Estimates, from a fitted model

ML-estimated volume per atom (Ba2PrNi4O8): 12.8 Å³/atom
ML-estimated electron affinity (Pb0.1Sn0.9O): 3.26 eV